Predictions of a model fitted to DFT for real and hypothetical materials (not calculations):

compound	space group	theory	predicted band-gap energy [eV]
CsRbSi4O9	P63	ML-G0W0 with spin-orbit coupling	8.06
monoclinic ZnW2O6	Pc	ML-HSE	0.77
CsTl3Ge4S6	R3	ML-DD-r2SCANH with spin-orbit coupling	2.09
monoclinic NaLiAl2O4	P2/m	ML-HSE	7.47
monoclinic FePtRu2	C2/m	ML-HSE	0.00
hexagonal BaBe2Y6O12	P-6	ML-PBE0	5.78
orthorhombic Hf2Ge3Si	C2221	ML-HSE	0.00
triclinic Rb2MgCdF6	P-1	ML-HSE	7.05
cubic Rb2ZnMnF6	Fm-3m	ML-HSE	4.89
monoclinic C5H5CdIN6O	P21/c	ML-HSE	3.86
rhombohedral Ta3Nb2Au5O20	R-3m	ML-HSE	2.53
monoclinic ZnAs3O9	Cc	ML-HSE	0.69
hexagonal HgO	P63mc	ML-DD-r2SCANH	0.43
triclinic Mn2V3As(PO4)6	P1	ML-HSE	2.30
triclinic CrP7H13C4O7	P-1	ML-HSE	3.57
CdCa2S3	Fdd2	ML-G0W0 with spin-orbit coupling	4.03
trigonal GdLa2N3	P-3m1	ML-HSE	0.68
orthorhombic ZnV2O6	Pnma	ML-HSE	3.74
cubic YBi3O6	Im-3m	ML-GW (G0W0@r2SCAN)	3.41
monoclinic C12H18N4O6	P21/c	ML-HSE	4.13
orthorhombic Y2S2BrCl	Pmm2	ML-HSE	3.80
orthorhombic CdTiO3	Pnma	ML-HSE	3.68
monoclinic BaZr(PO4)2	Pm	ML-DD-r2SCANH with spin-orbit coupling	8.17
monoclinic Na2LiNpSe4	P2/m	ML-HSE	1.06